These calculated values have been blurred a little, so none is exact

crystal  space group  case  method  remark  result
zinc-blende GaAs  F-43m  B on Ga's site next to Be on Ga's site  approximate HSE06  -  Eb (positive if bound) for (B_Ga-Be_Ga)′ from B_Ga^{×} + Be_Ga′ -0.11 eV
2H-MoS2  P63/mmc  Ta on Mo's site next to a vacancy of S  approximate HSE06  -  Eb (positive if bound) for (Ta_Mo-V_S)′′ from Ta_Mo′ + V_S′ -0.31 eV
α-quartz SiO2  P3221  S on O's site next to interstitial O  approximate HSE06  -  Eb (positive if bound) for Fermi level at the conduction band minimum 1.01 eV
bixbyite In2O3  Ia-3  Ge on In's site next to W on In's site  approximate HSE06  -  Eb (positive if bound) for (Ge_In-W_In)^{••} from Ge_In^{•} + W_In^{•••} + 2 e⁻ -0.37 eV
InGaZnO4  No. 10  Sn–W complex (Sn_In–W_In), an ordered alloy  approximate HSE06  -  Eb (positive if bound) for (Sn_In-W_In)^{••} from Sn_In^{•} + W_In^{•} -0.6 eV
HfZrO4  Pc  C on O's site next to Si on Hf's site, an ordered alloy  approximate HSE06  -  Eb (positive if bound) for (C_O-Si_Hf)′′ from C_O′′ + Si_Hf^{×} 1.54 eV
baddeleyite-type HfO2  -  Sn–W complex (Sn_Hf–W_Hf)  approximate HSE06  -  Eb (positive if bound) for neutral pair from neutral constituents -0.25 eV
α-Al2O3  R-3c  C on Al's site next to N on O's site  approximate HSE06  C_Al–N_O(-4) has rearranged away from the named sites; C_Al–N_O(-4) may not be converged; the host may rearrange around C_Al–N_O(-4); the host may rearrange around C_Al(-3)  Eb (positive if bound) for (C_Al-N_O)′′′′ from C_Al′′′ + N_O′ -0.49 eV